Surrogate-model predictions for possibly hypothetical materials (not simulated directly):

According to ML-DFT (r2SCAN), the (010) surface of Mg3Si2GeSb6 [Pna21] has an ionisation energy of 4.8 eV.